Estimates from a network trained on simulations for known or invented materials (not first-principles results).

ML-r²SCAN+rVV10 predicts that a film of Na₂O(111) on CaAl₄O₇(100) has an interface dipole of -1.3 eV.
ML-r²SCAN+U gives Fe₂AlIrO₆ in Pnn2 a lead of parallel spins over the best other order of -183 meV per magnetic atom.